Throughout this document, values are a machine-learned model's estimates of what the named functional would produce, not calculations or measurements. Some random noise has been added.

We report the ML-estimated HSE06 binding energy E_b (neutral defects, > 0 is attractive) for an oxygen–niobium defect pair (O_Ge–Nbᵢ) in Ge as 2.6 eV.
If ML-estimated HSE06 is used for a scandium-for-germanium substitution neighboring a gallium-for-germanium substitution (ScGe–GaGe) in zinc-blende Si<sub>0.5</sub>Ge<sub>0.5</sub> (ordered mixed crystal), the resulting binding energy (positive if they attract) (between neutral defects) is 0.2 eV.
Note that the ML-estimated HSE06 association energy for neutral defects (isolated defects minus complex) for Ag_i–In_Si in zinc-blende Si0.5Ge0.5 (ordered mixed crystal) is 1.6 eV.
For a system consisting of one tantalum atom in an interstitial position held at a dopant-vacancy complex of composition Al2V in Ge (remark: all defects neutral), the ML-estimated HSE06 interstitial-to-cluster binding energy is 2.3 eV.
For the defect in diamond cubic Si (Fd$\bar{3}$m, cubic) made by adding the copper interstitial to a vacancy decorated with one Be on adjacent substitutional sites, we find the ML-estimated HSE06 trapping energy (energy released when the neutral cluster binds one more neutral interstitial) to be 3.36 eV.
ML-estimated HSE06 predicts the overall binding energy for the vacancy-dopant cluster S3NV in diamond-cubic Ge (remark: all defects neutral) to be about 8.7 eV.
The ML-estimated HSE06 total binding energy (neutral cluster relative to all its separate neutral parts, positive if bound) for a monovacancy with three Te and one C substituted in its first shell in diamond cubic Si (No. 227) is 9.06 eV.
Entry for a tantalum–barium defect pair (Ta_Si–Ba_Si) in Si: ML-estimated HSE06 association energy (energy cost of separating the pair) for neutral pair from neutral constituents = 3.37 eV.
ML-estimated HSE06 | P on Si's site next to Pt on Ge's site in zinc-blende SiGe (F-43m, an ordered alloy) | E_bind for neutral pair from neutral constituents (> 0 is attractive) | 1.7 eV
For reference, the ML-estimated HSE06 E$_{b}$ (neutral pair from neutral constituents, positive if bound) for the (Na$_\text{Si}$ + v$_\text{Ge}$) complex in zinc-blende Si$_{0.5}$Ge$_{0.5}$ (an ordered alloy) is about 2.12 eV.
